Estimates, from a fitted model

For each compound: ML-estimated static dielectric constant; ML-estimated microhardness [GPa]; ML-estimated thermal conductivity [W/m·K]; ML-estimated enthalpy of formation [eV/atom]; ML-estimated fundamental gap [eV]
Er$_{0.99}$Ag$_{0.01}$MnS$_3$ (erbium silver manganese sulfide) | 18 3.40 1.5 -1.6 1.31
BeHgO$_2$ (beryllium mercury oxide) | 8.0 4.99 6.2 -1.7 3.29
Ba4GdB3O10 | 12 5.1 1.5 -3.2 5.44
Ba3Pb2ClF13 | 12 1.15 0.71 -3.0 5.12
PbTi$_{0.5}$Hf$_{0.5}$O$_3$ (lead titanium hafnium oxide) | 380 4.84 1.8 -2.6 3.54
Ba$_5$V$_{0.04}$Nb$_{1.96}$Ta$_2$O$_{15}$ | 31 7.7 1.5 -3.3 3.79
EuLaO$_3$ (europium lanthanum oxide) | 24 6.9 3.5 -3.6 3.63
Ca$_2$NiPd$_2$O$_7$ (calcium nickel palladium oxide) | 11 7.9 3.9 -1.6 1.40